Machine-learning estimates, not calculations

ML-predicted r2SCAN+rVV10 predicts that orthorhombic TiGe₂ (010) on monoclinic ZnV₂O₆ (10-1) (remark: this method failed a lab check: work of separation) has a work of separation of 1.13 J/m².

ML-predicted r2SCAN+rVV10 predicts that cubic TaC (100) on cubic SiGe (110) (remark: this method failed a lab check: work of separation) has a work of separation of 1.53 J/m².

ML-predicted r2SCAN+rVV10 gives P63/mmc PtSn(10-11) on P63/mmc NbSe2(0001) a work of separation of 1.17 J/m².

ML-predicted r2SCAN+rVV10 gives Cmcm Ca3VN3(100) on Pnma LaBO3(101) a work of separation of 1.14 J/m².

ML-predicted r2SCAN+rVV10 gives trigonal Ni₂In₃ (10-10) on monoclinic Ta₂Te₃ (20-1) a work of separation of 1 J/m².

ML-predicted r2SCAN+rVV10 gives tetragonal HfH₂ (112) on tetragonal NbAs (001) a work of separation of 2.96 J/m².

ML-predicted r2SCAN+rVV10 gives rhombohedral RbLuO₂ (10-14) on orthorhombic La₃TaO₇ (110) a work of separation of 1.22 J/m².

ML-predicted r2SCAN+rVV10 gives R-3m NaLuS2(10-14) on Fm-3m LiH(100) a work of separation of 0.42 J/m².

ML-predicted r2SCAN+rVV10 predicts that orthorhombic Pd₃Te₂ (010) on tetragonal MoO₂ (001) has a work of separation of 1.32 J/m².

ML-predicted r2SCAN+rVV10 predicts that orthorhombic Ag₃AsS₄ (010) on monoclinic LuTaO₄ (010) has a work of separation of 0.46 J/m².

ML-predicted r2SCAN+rVV10 gives Ta(110) on PdCoO2(01−11) (delafossite structure) (remark: this method has passed no lab check, and failed one on pairs that react) a work of separation of 4.41 J/m².

ML-predicted r2SCAN+rVV10 predicts that a Ga (010) coating on Nb₂C (01−12) (remark: this method has passed no lab check, and failed one on pairs that react) has a work of separation of 3.3 J/m².

ML-predicted r2SCAN+rVV10 predicts that α-Pt₂Si (101) on sulvanite-type Cu₃TaTe₄ (110) (remark: this method failed a lab check: work of separation) has a work of separation of 1.04 J/m².

ML-predicted r2SCAN+rVV10 predicts that an Al (001) coating on Li₂O (110) (remark: this method failed a lab check: a work of adhesion's change between two substrates) has a work of separation of 1.46 J/m².

ML-predicted r2SCAN+rVV10 predicts that R3m NiS(11-20) on Pm-3m CoGa(110) has a work of separation of 1.78 J/m².

ML-predicted r2SCAN+rVV10 gives Pbcn Mo2C(111) on P4/nmm HfSiS(001) a work of separation of 2 J/m².

ML-predicted r2SCAN+rVV10 gives a Mg (0001) coating on RuB₂ (110) (remark: this method has passed no lab check, and failed one on pairs that react) a work of separation of 2.57 J/m².

ML-predicted r2SCAN+rVV10 predicts that hexagonal Ta₅N₆ (0001) on C49 ZrSi₂ (010) has a work of separation of 3.19 J/m².

ML-predicted r2SCAN+rVV10 gives cubic LaZn (110) on orthorhombic CaAg (010) a work of separation of 1.27 J/m².

ML-predicted r2SCAN+rVV10 predicts that Fm-3m Al(111) on P-31c Ti3O(10-11) has a work of separation of 3.41 J/m².

ML-predicted r2SCAN+rVV10 predicts that cubic LaTe (100) on trigonal Ni₂In₃ (01-11) has a work of separation of 1.25 J/m².

ML-predicted r2SCAN+rVV10 gives fcc Cu (110) on L12 VRh₃ (111) a work of separation of 3.57 J/m².

ML-predicted r2SCAN+rVV10 gives P4/mmm FeNi(101) on Pm-3n Nb3Sn(111) a work of separation of 3.49 J/m².

ML-predicted r2SCAN+rVV10 predicts that cubic BaF₂ (110) on cubic MgSe₂ (100) has a work of separation of 0.55 J/m².

ML-predicted r2SCAN+rVV10 gives tetragonal CdSnAs₂ (100) on tetragonal Ba₂CaWO₆ (110) a work of separation of 0.61 J/m².

ML-predicted r2SCAN+rVV10 predicts that cubic ThN (110) on tetragonal Hf₂Si (211) has a work of separation of 2.62 J/m².

ML-predicted r2SCAN+rVV10 predicts that bcc Nb (100) on cubic FeSi (100) (remark: this method failed a lab check: work of separation) has a work of separation of 4.41 J/m².

ML-predicted r2SCAN+rVV10 gives monoclinic NbSb₂ (001) on fcc Rh (111) a work of separation of 4.04 J/m².

ML-predicted r2SCAN+rVV10 gives tetragonal AgTcO₄ (112) on rhombohedral RbDyO₂ (10-14) a work of separation of 0.9 J/m².

ML-predicted r2SCAN+rVV10 gives cubic PbS (100) on cubic CdSe (100) a work of separation of 0.58 J/m².

ML-predicted r2SCAN+rVV10 gives rhombohedral Bi (01-12) on cubic LaPt₂ (110) a work of separation of 1.8 J/m².

ML-predicted r2SCAN+rVV10 predicts that hexagonal YGa₂ (0001) on orthorhombic Cu₂GeTe₃ (101) has a work of separation of 2.4 J/m².